Surrogate-model predictions

GaN (gallium(III) nitride), Cl_N–Y_Ga complex | ML-predicted hybrid DFT (HSE06) | complex binding energy (positive = bound) for (Cl_N–Y_Ga)²⁺ formed from Cl_N²⁺ + Y_Ga⁰: 0.13 eV
4H-silicon carbide (P6₃mc, #186), Te_Si–Va_Si complex | ML-estimated hybrid DFT (HSE06) | complex binding energy (positive = bound) for EF at midgap: 1.75 eV
monoclinic hafnium dioxide, Nb_Hf–Ta_Hf complex | ML-estimated hybrid DFT (HSE06) | complex binding energy (positive = bound) for (Nb_Hf–Ta_Hf)²⁻ formed from Nb_Hf⁻ + Ta_Hf⁻: -0.07 eV
HfSiO₄ (hafnium orthosilicate) (I4₁/amd, #141), Ge_Hf–P_Si complex | ML-hybrid DFT (HSE06) | complex binding energy (positive = bound) for (Ge_Hf–P_Si)³⁻ formed from Ge_Hf²⁻ + P_Si⁻: 0.27 eV
bixbyite In2O3 (Ia-3), Al on In's site next to Si on O's site | estimated hybrid DFT (HSE06) | complex binding energy (positive = bound) for (Al_In–Si_O)²⁺ formed from Al_In⁰ + Si_O²⁺: 1.2 eV
zinc-blende Si₀.₅Ge₀.₅, Pd_Ge–Sb_Si complex, ordered arrangement of the alloy atoms | ML-estimated hybrid DFT (HSE06) | complex binding energy (positive = bound) for neutral pair from neutral constituents: 1.15 eV
diamond cubic Si (Fd-3m), Al on Si's site next to Ga on Si's site | estimated hybrid DFT (HSE06) | complex binding energy (positive = bound) for (Al_Si–Ga_Si)⁰ formed from Al_Si⁻ + Ga_Si⁻ + 2 h⁺: 0.6 eV
GaAs (gallium(III) arsenide), Si_Ga–W_Ga complex | surrogate hybrid DFT (HSE06) | complex binding energy (positive = bound) for (Si_Ga–W_Ga)⁺ formed from Si_Ga⁺ + W_Ga⁰: 0.07 eV
corundum (aluminium oxide), Na_Al–Si_Al complex | ML-estimated hybrid DFT (HSE06) | complex binding energy (positive = bound) for (Na_Al–Si_Al)⁰ formed from Na_Al⁻ + Si_Al⁺: 0.82 eV